ML estimates for materials that may not exist:

When the interface between Hf5Sn3 and O-terminated diamond(001) is calculated with ML-r²SCAN with HSE06 band edges (remark: this method failed a lab check), the n-type Schottky barrier height is 2.84 eV.

When the interface between CuS and 3C-SiC(110) is calculated with ML-r²SCAN with HSE06 band edges (remark: this method failed a lab check), the n-type Schottky barrier height is 0.26 eV.

When amorphous SiO2/HfO2 with an oxide layer of 75% Cs and 25% Nd is calculated with ML-r2SCAN meta-GGA (remark: a learned potential made the glass; this method failed a lab check; the HfO2 is largely crystalline), the ΔVt is -1.832 V.

We ran ML-r²SCAN+rVV10 on Sb0.43Te0.35Si0.22 glass (remark: a learned potential made the glass) and found that its mass density is 5.27 g/cm³.

We ran ML-r²SCAN+rVV10 on the GeIRb2S4Sb (010) surface (P1) and found that its ionization energy is 5.32 eV.

When La6O12Te (R-3) is calculated with ML-r2SCAN meta-GGA, the optical permittivity ε_opt is 4.08.

We ran ML-r2SCAN meta-GGA on BaCu3LaS6Sr (Cm) and found that its formation energy is -1.49 eV per atom.

We ran ML-r²SCAN with HSE06 band edges on Cl replacing O in CaFe2O4-type BaLa2O4 (in the growth that favours it most) (remark: further charges may be stable) and found that its formation energy with the Fermi level at midgap is 0.24 eV.

We ran an ML model of a learned potential on Al0.6Sr0.3Si0.1O1.4 glass and found that its mass density is 3.33 g/cm³.

We ran ML-r²SCAN+U on Sr2V3W2NO9 (C2/m) and found that its predicted band-gap energy is 0.86 eV.

We ran ML-r²SCAN+rVV10 on Cs3Pb2Br9 (cesium lead bromide) (P-3m1) and found that its formation energy is -1.36 eV per atom.

When the interface between Cd3Y and amorphous HfO2 is calculated with ML-r2SCAN meta-GGA (remark: a learned potential made the glass), the unrelaxed interfacial separation energy per unit area is 2.09 J/m2.

We ran ML-r2SCAN meta-GGA on the AlGeO4Rb (10-11) surface (P31c) and found that its specific surface energy is 1.17 J/m2.

We ran ML-r²SCAN+rVV10 on the (001) surface plane of Cu3AlS4 (copper aluminum sulfide) (I-42m) and found that its specific surface energy is 0.75 J/m2.

We ran ML-HSE06 + spin-orbit coupling on the InGaAs (37.5% In)/In0.25Al0.75As0.4375Sb0.5625 heterojunction grown on In0.4375Al0.5625P(001) (remark: this method failed a lab check) and found that its conduction band offset ΔEc (positive if lower in In0.375Ga0.625As) is 0.41 eV.

We ran ML-r2SCAN meta-GGA on La2Rh3 (R-3m) and found that its ωp is 2.89 eV.

We ran ML-HSE06 hybrid DFT on ErCu(SeO3)2I (P21/c) (remark: 4f levels left out) and found that its predicted band-gap energy is 2.77 eV.

When C14H10FNO2 (P21) is calculated with ML-HSE06 hybrid DFT, the predicted band-gap energy is 3.78 eV.

We ran ML-r2SCAN meta-GGA on KCdInSe3 (potassium cadmium indium selenide) (Cc) and found that its optical permittivity ε_opt is 5.30.

When LiPbRhF6 (lithium lead rhodium fluoride) (P-31c) is calculated with ML-r²SCAN+rVV10, the formation energy is -2.40 eV per atom.

We ran ML-HSE06 hybrid DFT on Ca2FeAlO5 (P21/m) and found that its optical permittivity ε_opt is 3.72.

We ran ML-r²SCAN+rVV10 with HSE06 band edges on fluorite-type DyH2(111) deposited on SiC(110) [F-43m] (remark: this method failed a lab check; 4f levels left out) and found that its n-type Schottky barrier height is 0.64 eV.

When Sb replacing Te in GaTe (gallium telluride) (C2/m) (in the growth that favours it most) is calculated with ML-r²SCAN+rVV10 with HSE06 band edges (remark: further charges may be stable), the formation energy with the Fermi level at midgap is 0.31 eV.

We ran ML-r2SCAN meta-GGA on CoNi5Ge2 (cobalt nickel germanide) (P3m1) and found that its bulk modulus is 201 GPa.